Predictions of a model fitted to DFT for real and hypothetical materials (not calculations):

amorphous In23Se77; ML-r2SCAN+rVV10 (remark: a learned potential made the glass); energy of formation: -0.3 eV/atom
amorphous Ni90B6Mo4; ML-r²SCAN (remark: a learned potential made the glass); energy of formation: 0.1 eV/atom
amorphous W75Ga25 oxynitride with 68% N; ML-r2SCAN+rVV10 (remark: a learned potential made the glass); energy of formation: -1.1 eV/atom
amorphous Zn52Sn34Ge14 oxide; ML-r2SCAN+rVV10 (remark: a learned potential made the glass); energy of formation: -1.7 eV/atom